Estimates for ideal, clean interfaces

VSi2 (0001) with a Mo (110) overlayer; estimated r2SCAN+rVV10 (remark: this method has passed no lab check, and failed one on pairs that react); work of separation: 5 J/m²
Cu (111)/Ni3C (10-14) interface; estimated r2SCAN+rVV10; work of separation: 3.54 J/m²
Pm-3m YZn(110) on Fd-3m HfMo2(110); estimated r2SCAN+rVV10; work of separation: 3.21 J/m²
Ti5Te4 (110)/V8N (110) interface; estimated r2SCAN+rVV10; work of separation: 2.38 J/m²
Ni (100)/CoGa3 (100) interface; estimated r2SCAN+rVV10; work of separation: 3.75 J/m²
Ta2N (10-10)/Mn5Ge3 (10-10) interface; estimated r2SCAN+rVV10; work of separation: 3.06 J/m²
Ti3AlC2 (0001)/La2O2Te (103) interface; estimated r2SCAN+rVV10 (remark: this method failed a lab check: work of separation); work of separation: 1.97 J/m²
CoSn2 (110)/TmIn3 (110) interface; estimated r2SCAN+rVV10; work of separation: 1.97 J/m²